Li6AsTe6 in No. 187 / ML-r2SCAN / least unscreened plasma energy over polarisations 0.69 eV
Zr6Mn5Ir in No. 71 / ML-r2SCAN / least unscreened plasma energy over polarisations 3.05 eV
Sc2OTe in P63/mmc / ML-r2SCAN / least unscreened plasma energy over polarisations 1.73 eV
CdBi2 in No. 98 / ML-r2SCAN / least unscreened plasma energy over polarisations 1.13 eV
Sc2Mg2Rh in No. 139 / ML-r2SCAN / least unscreened plasma energy over polarisations 3.14 eV
Sr3La3Co2Pd16 in Pmm2 / ML-r2SCAN / least unscreened plasma energy over polarisations 1.91 eV
Pt4BNO2 in No. 13 / ML-r2SCAN / least unscreened plasma energy over polarisations 1.67 eV
AgGaAl6 in No. 123 / ML-r2SCAN / least unscreened plasma energy over polarisations 9.20 eV
W4Ge3 in No. 84 / ML-r2SCAN / least unscreened plasma energy over polarisations 2.56 eV
Y6Al2AsS3 in No. 12 / ML-r2SCAN / least unscreened plasma energy over polarisations 2.35 eV
Ca2PdIn in No. 123 / ML-r2SCAN / least unscreened plasma energy over polarisations 5.33 eV
Y10PPbSe3S2 in R-3 / ML-r2SCAN / least unscreened plasma energy over polarisations 1.67 eV
BaHg6 in Pnma / ML-r2SCAN / least unscreened plasma energy over polarisations 2.87 eV
La2RuPt3Ga4 in No. 115 / ML-r2SCAN / least unscreened plasma energy over polarisations 2.63 eV
La6ScIn2 in No. 73 / ML-r2SCAN / least unscreened plasma energy over polarisations 1.60 eV
La2ZnGa3 in No. 187 / ML-r2SCAN / least unscreened plasma energy over polarisations 2.82 eV